Surrogate-model predictions

{"compound": "ZrO2", "space_group": "P42/nmc", "system": "diffusing Nb interstitials carrying total charge +3, tetragonal", "method": "surrogate r2SCAN", "long-range migration barrier [eV]": 1.9}
{"compound": "Ta", "system": "Sr_Ta bound to a nearest-neighbour Ta vacancy, bcc", "method": "estimated r2SCAN", "migration energy [eV]": 1.24}
{"compound": "ZnTe", "space_group": "F-43m", "system": "vanadium migration by the interstitial mechanism, zinc-blende, charge +1", "method": "surrogate r²SCAN", "migration barrier [eV]": 0.88}
{"compound": "C54 TiSi2", "system": "C_Ti-V_Ti pair", "method": "ML-estimated r2SCAN", "migration energy [eV]": 4.11}
{"compound": "ZrSiO4", "system": "interstitially diffusing Re [+1], zircon-type", "method": "ML-HSE06", "diffusion barrier [eV]": 1.37}
{"compound": "SiO2", "system": "substitutional As on the O sublattice diffusing with a O vacancy in the -1 charge state, α-quartz", "method": "surrogate r2SCAN", "long-range migration barrier [eV]": 4.59}
{"compound": "AlAs", "space_group": "F-43m", "system": "Br migration by the interstitial mechanism, zinc-blende, charge -1", "method": "surrogate HSE06", "migration barrier [eV]": 1.29}
{"compound": "SiC", "space_group": "P63mc", "system": "vacancy-mediated Ru diffusion, 4H, on C's site, paired with a vacancy of C, charge +1", "method": "ML-r2SCAN", "migration barrier [eV]": 5.05}